The ML-estimated c lattice parameter of Ca5Ni19P12 (P-62m) has a value of 3.85 Å.
Parameter used for Ba4AgBi3O (space group I4/mcm) — ML-estimated c lattice parameter: 12.09 Å
ML-estimated c-axis lattice constant (NaBi3F10 (space group P63)): 5.3 ångströms
The room-temperature ML-estimated lattice constant c of Rb0.96Cs0.04GdSe4 [P4/nbm] is 8.23 Å.